A (001)-oriented surface of As2MgMn (space group I4_1/amd) was studied in ML-r2SCAN+rVV10, where its work function equals 4.72 eV.
Within ML-DFT-HSE06, LuPbNbO6 (space group P212121) is found to have an electronic permittivity of 4.83.
Within ML-r2SCAN+rVV10 with HSE06 band edges, tetragonal copper cadmium germanium selenide (001) on a rhombohedral alumina(0001) substrate, coincidence cell 2 is found to have a valence offset (film less substrate) of 1.91 eV.
Fm-3m Mg2Ge(111) on P21/c Mg3P2O8(011) was studied in ML-r2SCAN+rVV10 (remark: this method failed a lab check), where its work of separation equals 0.55 J/m².
Within ML-DFT-r2SCAN, Ir18Sc12Ti5W5 (space group P4/m) is found to have a bulk modulus of 216 GPa.
Within ML-r2SCAN with HSE06 band edges, Nd on Ba's site in BaZnAsF (space group P4/nmm) (remark: further charges may be stable; 4f levels left out) is found to have a transition level above valence band (+1/0) of 1.03 eV.
Within ML-r2SCAN+rVV10, Ca9Sb2Te6 (space group P-31m) (at a temperature of 300 K) is found to have an isotopically pure lattice thermal conductivity of 2.27 W/(m K).
The neutral V_N defect in N6Ti4Y (space group Cmcm) (under nitrogen-rich conditions) was studied in ML-DFT-r2SCAN, where its defect formation energy equals 2.81 eV.
AsGdO (space group Imm2) was studied in ML-DFT-r2SCAN, where its plasma frequency equals 3.53 eV.
Within ML-r2SCAN+rVV10, P63/mmc InSe(0001) on P42/mnm MgF2(101) (remark: this method failed a lab check) is found to have a work of separation of 0.22 J/m².
Within ML-r2SCAN+rVV10, a-Al17.3P8.8Sr6.3Zr4.4O63.2 (remark: a learned potential made the glass) is found to have a Young's modulus of 83 GPa.
Within ML-r2SCAN+rVV10, a-Si36.3B2.3O31.9N29.5 (remark: a learned potential made the glass) is found to have a Young's modulus of 151 GPa.